compound & symmetry & functional & remark & estimated slope of E$_g$ versus the natural logarithm of volume [eV] \\
\hline
NdFO & P4/nmm, #129 & ML-DFT-r2SCAN & 4f levels left out & -0.65 \\
Si$_{26}$H$_{22}$N$_4$O$_2$ & P$\bar{1}$, #2 & ML-r2SCAN+rVV10 & - & 1.44 \\
MgSc4GeTe8 & P-3m1 & ML-r2SCAN+rVV10 & - & 2.44 \\
Ag$_{11}$Cr$_7$Ba$_7$B$_9$Se$_{30}$ & P6$_3$mc, #186 & ML-DFT-r2SCAN & - & 0.76 \\
Sr2Ba2NdCu3O8 & P-1 & ML-DFT-r2SCAN & 4f levels left out & -0.67 \\
Ca$_3$Si$_6$Te$_9$Se$_2$S$_4$ & Cc, #9 & ML-DFT-r2SCAN & - & 1.94 \\
C$_{10}$H$_{16}$O$_{10}$Pb & R3, #146 & ML-r2SCAN+rVV10 & - & 0.78 \\
BaSrZn8S10 & P63 & ML-r2SCAN+rVV10 & - & -2.89 \\
SnMgBa$_2$S$_4$ & P2/m, #10 & ML-r2SCAN+rVV10 & - & 3.68 \\
Cr$_2$Tl$_3$KFr$_2$F$_{12}$ & P2/m, #10 & ML-r2SCAN+U & - & -0.24 \\
Ga$_4$Ra$_2$SiGeS$_{12}$ & P2$_1$, #4 & ML-DFT-r2SCAN & - & 0.26 \\
Ga2MgSe4 & P3221 & ML-r2SCAN+rVV10 & - & -2.79 \\
Mg2GaSbO6 & P1 & ML-r2SCAN+U & - & -8.60 \\
HgCuTeBr & Pmma, #51 & ML-r2SCAN+rVV10 & - & -1.12 \\
C$_4$H$_5$N$_2$SCl & P$\bar{1}$, #2 & ML-r2SCAN+rVV10 & - & 1.20 \\
GdAlB$_2$O$_6$ & Pc, #7 & ML-DFT-r2SCAN & - & -5.91 \\
NbTa$_2$P$_3$O$_{15}$ & C2/m, #12 & ML-DFT-r2SCAN & - & -2.59 \\
GaGd$_3$O$_6$ & Cmc2$_1$, #36 & ML-DFT-r2SCAN & - & -2.72 \\
Zr$_2$HfO$_6$ & Pbca, #61 & ML-DFT-r2SCAN & - & -1.89 \\
Sr$_4$TeO$_7$ & P2$_1$/c, #14 & ML-DFT-r2SCAN & - & -6.32 \\
C$_4$H$_6$CaN$_8$S$_2$ & C2/c, #15 & ML-r2SCAN+rVV10 & - & 0.99 \\
AgLuSe$_2$ & I4$_1$md, #109 & ML-DFT-r2SCAN & - & -0.70 \\
Mg3LaCr2Ru2O12 & P1 & ML-r2SCAN+U & - & 1.11 \\
WNbMgO$_6$ & P4$_2$nm, #102 & ML-r2SCAN+U & - & 1.17 \\
NaPdAsO6 & Pmn21 & ML-DFT-r2SCAN & - & -0.33 \\
Ca$_2$O$_5$Cr & C2/m, #12 & ML-DFT-r2SCAN & - & 2.58 \\
O$_{12}$H$_{28}$N$_6$NiS$_2$ & P$\bar{1}$, #2 & ML-r2SCAN+rVV10 & - & -0.30 \\
C7H5SnN2 & P21/c & ML-r2SCAN+rVV10 & - & 1.82 \\
AlCuB2Se2O3 & P63/mmc & ML-DFT-r2SCAN & - & 0.40 \\
MnBe$_4$O$_5$ & P3m1, #156 & ML-r2SCAN+U & - & -1.50 \\
YSm$_2$LiTe$_5$ & C2/c, #15 & ML-r2SCAN+rVV10 & 4f levels left out & 3.23 \\
Gd$_3$TeO$_9$B & P6$_3$, #173 & ML-DFT-r2SCAN & - & -4.24 \\